Machine-learning estimates, not calculations

Sn(100) on LaB6(111) (calcium hexaboride structure) by surrogate r2SCAN+rVV10 (remark: this method has passed no lab check, and failed one on pairs that react) → reversible work per unit area to separate the interface into two free surfaces 0.93 J/m²
Pd7Se4 (010) [P21212] with a Zn (0001) [P63/mmc] overlayer by surrogate r2SCAN+rVV10 → work per unit area to separate the interface into two free surfaces 2.19 J/m²
MoN (10-10) [P63mc] with a NbSi2 (0001) [P6222] overlayer by surrogate r2SCAN+rVV10 → work per unit area to separate the interface into two free surfaces 3.29 J/m²
ZnIn2Se4 (001) [I-4] with a HfN (100) [Fm-3m] overlayer by surrogate r2SCAN+rVV10 (remark: this method failed a lab check: work of separation) → work per unit area to separate the interface into two free surfaces 1.58 J/m²
Pm-3m TmIn3(111) on P-3m1 ZrS2(0001) by surrogate r2SCAN+rVV10 (remark: this method failed a lab check: work of separation) → work per unit area to separate the interface into two free surfaces 0.95 J/m²
MoO2 (100) [P42/mnm] with a LaPd3 (100) [Pm-3m] overlayer by surrogate r2SCAN+rVV10 → work per unit area to separate the interface into two free surfaces 2.02 J/m²
film of Ni (001) on LaOBr (001) (matlockite type) by surrogate r2SCAN+rVV10 (remark: this method failed a lab check: a work of adhesion's change between two substrates) → reversible work per unit area to separate the interface into two free surfaces 0.66 J/m²
Ge (110) [Fd-3m] with a K2SnCl6 (110) [Fm-3m] overlayer by surrogate r2SCAN+rVV10 → work per unit area to separate the interface into two free surfaces 0.67 J/m²
HfSiO4 (110) [I41/amd] with a NbIr (101) [P4/mmm] overlayer by surrogate r2SCAN+rVV10 (remark: this method failed a lab check: work of separation) → work per unit area to separate the interface into two free surfaces 1.74 J/m²
Cu2O (110) [Pn-3m] with a ScNiBi (110) [F-43m] overlayer by surrogate r2SCAN+rVV10 → work per unit area to separate the interface into two free surfaces 2.27 J/m²
CuAlTe2 (110) [I-42d] with a K2PtS2 (001) [Immm] overlayer by surrogate r2SCAN+rVV10 → work per unit area to separate the interface into two free surfaces 0.33 J/m²
Fm-3m ScSe(100) on Fm-3m NaBr(100) by surrogate r2SCAN+rVV10 (remark: this method failed a lab check: work of separation) → work per unit area to separate the interface into two free surfaces 0.21 J/m²
Co2MnAl (111) [Fm-3m] with an Al (100) [Fm-3m] overlayer by surrogate r2SCAN+rVV10 → work per unit area to separate the interface into two free surfaces 4.23 J/m²
MgAu (111) [Pm-3m] with an YSi2 (10-10) [P6/mmm] overlayer by surrogate r2SCAN+rVV10 → work per unit area to separate the interface into two free surfaces 1.91 J/m²
Ag2BaSnS4 (100) [I222] with a CuAu (110) [P4/mmm] overlayer by surrogate r2SCAN+rVV10 (remark: this method failed a lab check: work of separation) → work per unit area to separate the interface into two free surfaces 1.15 J/m²
Nb2C (201) [Pnma] with a NbN (10-10) [P-6m2] overlayer by surrogate r2SCAN+rVV10 → work per unit area to separate the interface into two free surfaces 3.93 J/m²
LiTl (100) [Pm-3m] with a ZrTe5 (010) [Cmcm] overlayer by surrogate r2SCAN+rVV10 → work per unit area to separate the interface into two free surfaces 1.16 J/m²
YSi (001) [Cmcm] with an IrO2 (101) [P42/mnm] overlayer by surrogate r2SCAN+rVV10 → work per unit area to separate the interface into two free surfaces 3.43 J/m²
FeSn (10-10) [P6/mmm] with a PdCu3 (111) [Pm-3m] overlayer by surrogate r2SCAN+rVV10 → work per unit area to separate the interface into two free surfaces 2.64 J/m²
SnSe (111) [Cmcm] with a TiN (100) [Fm-3m] overlayer by surrogate r2SCAN+rVV10 (remark: this method failed a lab check: work of separation) → work per unit area to separate the interface into two free surfaces 0.91 J/m²
Cu2CdSiSe4 (010) [Pmn21] with a Bi2O2Te (101) [I4/mmm] overlayer by surrogate r2SCAN+rVV10 → work per unit area to separate the interface into two free surfaces 0.37 J/m²
Mo3Si (110) [Pm-3n] with a ZrSi (001) [Cmcm] overlayer by surrogate r2SCAN+rVV10 → work per unit area to separate the interface into two free surfaces 3.83 J/m²
Nb (110) [Im-3m] with a TaSb2 (20-1) [C2/m] overlayer by surrogate r2SCAN+rVV10 → work per unit area to separate the interface into two free surfaces 2.8 J/m²
La4Ti3O12 (0001) [R-3] with a KLaTe2 (0001) [R-3m] overlayer by surrogate r2SCAN+rVV10 → work per unit area to separate the interface into two free surfaces 0.5 J/m²
GaAs (110) [F-43m] with an Ag2GeS3 (100) [Cmc21] overlayer by surrogate r2SCAN+rVV10 → work per unit area to separate the interface into two free surfaces 0.35 J/m²
P63/mmc V2GaC(0001) on Fm-3m ScSb(100) by surrogate r2SCAN+rVV10 → work per unit area to separate the interface into two free surfaces 2.98 J/m²
Cu2ZnGeS4 (001) [I-42m] with a BaTiF6 (10-10) [R-3m] overlayer by surrogate r2SCAN+rVV10 → work per unit area to separate the interface into two free surfaces 0.23 J/m²
Fm-3m Co2MnSi(211) on Pm-3m ScRh3(100) by surrogate r2SCAN+rVV10 → work per unit area to separate the interface into two free surfaces 4.3 J/m²
ZrO2 (001) [P42/nmc] with a Ti2AlN (0001) [P63/mmc] overlayer by surrogate r2SCAN+rVV10 (remark: this method failed a lab check: work of separation) → work per unit area to separate the interface into two free surfaces 3.32 J/m²
Ba2HfS4 (001) [I4/mmm] with a SiS2 (110) [Ibam] overlayer by surrogate r2SCAN+rVV10 → work per unit area to separate the interface into two free surfaces 0.25 J/m²
Ag(111) on Li3PO4(110) (lithiophosphate structure) by surrogate r2SCAN+rVV10 (remark: this method failed a lab check: a work of adhesion's change between two substrates) → reversible work per unit area to separate the interface into two free surfaces 0.52 J/m²
Re (0001) [P63/mmc] with a Ta5Si3 (101) [I4/mcm] overlayer by surrogate r2SCAN+rVV10 → work per unit area to separate the interface into two free surfaces 5.04 J/m²